compound	space group	case	theory	work function Φ [eV]
(211) Pt3Bi surface	Pm-3m	-	ML-r2SCAN meta-GGA	4.5
La9Si8Ge4Pd12	Immm	(103) surface	ML-r2SCAN meta-GGA	3.5